- monoclinic Ti2B6PtO15 (C2/c, monoclinic): ML-r2SCAN shear modulus G 122 GPa
- orthorhombic La5Hf2C7 (Cmmm, orthorhombic): ML-r2SCAN shear modulus G 47.9 GPa
- trigonal Y3Nb4Zn4CuRh2 (P3m1, trigonal): ML-r2SCAN shear modulus G 41.6 GPa
- tetragonal Ba2Ag3Ga4Al (P-4m2, tetragonal): ML-r2SCAN shear modulus G 22.4 GPa